Machine-learning estimates, not calculations

[ML-predicted HSE06] diamond cubic Si [Fd-3m], S on Si's site next to interstitial F: E_bind (neutral pair from neutral constituents, > 0 is attractive) = 1.86 eV
[ML-estimated HSE06] monoclinic ordered Hf₀.₅Zr₀.₅O₂ [Pc], (P_Zr–Zr_O) defect complex, an ordered alloy: E_bind ((P_Zr–Zr_O)³⁻ formed from P_Zr⁻ + Zr_O²⁻, > 0 is attractive) = 3.09 eV
[estimated HSE06] β-Ga2O3 [C2/m], B on Ga's site next to Mo on Ga's site: E_bind ((B_Ga–Mo_Ga)⁺ formed from B_Ga⁰ + Mo_Ga⁺, > 0 is attractive) = 0.22 eV
[estimated HSE06] wurtzite GaN [P63mc], C on N's site next to interstitial Fe: E_bind ((C_N–Feᵢ)³⁺ formed from C_N⁰ + Feᵢ³⁺, > 0 is attractive) = 1.81 eV